Surrogate-model predictions

compound  functional  remark  interfacial work of separation [J/m²]
ThRh3 (111) covered by V2GaC (0001)  ML-r2SCAN+rVV10  -  5.1
Na (110) covered by MgCu2 (111)  ML-r2SCAN+rVV10  -  1.4
Cmcm YGe3(001) on Fm-3m Co2MnSi(111)  ML-r2SCAN+rVV10  -  3.7
TbHg (100) covered by NdGa2 (10-12)  ML-r2SCAN+rVV10  -  2.8
P-31c Ti6O(10-10) on R-3m PtTe(0001)  ML-r2SCAN+rVV10  -  2.6
P3121 IrGe4(0001) on P6/mmm AlB2(0001)  ML-r2SCAN+rVV10  -  2.7
P63/mmc MnAs(10-10) on Fm-3m Ir(110)  ML-r2SCAN+rVV10  -  3.8
hexagonal NbN (10-11) covered by HoRh (110)  ML-r2SCAN+rVV10  -  3.3
PrBr3 (11-20) covered by TiRe (100)  ML-r2SCAN+rVV10  this method failed a lab check: work of separation  0.9
Nb4O5 (201) covered by Ti2N (110)  ML-r2SCAN+rVV10  -  3.1
Cs2SnCl6 (111) covered by Bi2Ir2O7 (111)  ML-r2SCAN+rVV10  this method failed a lab check: work of separation  0.7
BaCu4S3 (010) covered by TlAgTe (100)  ML-r2SCAN+rVV10  -  0.6
VN (100) covered by Pd7Se2 (10-1)  ML-r2SCAN+rVV10  -  1.7
BiGaO3 (100) covered by NdZn (100)  ML-r2SCAN+rVV10  this method failed a lab check: work of separation  3.1
YTaO4 (001) covered by TlCl (110)  ML-r2SCAN+rVV10  -  0.7
Cr3C2 (100) covered by Pt (110)  ML-r2SCAN+rVV10  -  5.3
ZrS (001) covered by Ba3SnO (100)  ML-r2SCAN+rVV10  -  1
Ir (111) on B-terminated ScB2 (11−21)  ML-r2SCAN+rVV10  this method has passed no lab check, and failed one on pairs that react  5.3
SrIn2O4 (001) covered by BaSiN2 (010)  ML-r2SCAN+rVV10  -  0.8
CeO2 (111) covered by Sr2NI (11-20)  ML-r2SCAN+rVV10  -  0.7
Pd13Te3 (100) covered by LaPd3 (100)  ML-r2SCAN+rVV10  -  3
Pnma IrSi(011) on C2/c SrSiO3(11-1)  ML-r2SCAN+rVV10  this method failed a lab check: work of separation  0.9
I4/m Ti5Se4(110) on P212121 Ag2SiO3(001)  ML-r2SCAN+rVV10  this method failed a lab check: work of separation  1.4
F-43m ZnTe(110) on Fd-3m Lu2Sn2O7(110)  ML-r2SCAN+rVV10  -  0.5
AgCl (100) covered by FePt (100)  ML-r2SCAN+rVV10  this method failed a lab check: work of separation  1.5
I41/amd HfSiO4(110) on Pnma PbCl2(100)  ML-r2SCAN+rVV10  -  0.6
HfSiO4 (101) covered by NbIr (100)  ML-r2SCAN+rVV10  this method failed a lab check: work of separation  2.1
TiB (101) covered by NdMg2 (111)  ML-r2SCAN+rVV10  -  3.1
Au2O3 (100) covered by NaTmS2 (0001)  ML-r2SCAN+rVV10  -  1.8
Si (100) covered by Mo2N (101)  ML-r2SCAN+rVV10  this method failed a lab check: work of separation  4.8
PbSe (100) covered by Ta3B2 (110)  ML-r2SCAN+rVV10  this method failed a lab check: work of separation  2.5
SrTl (110) covered by IrSi (011)  ML-r2SCAN+rVV10  -  2.2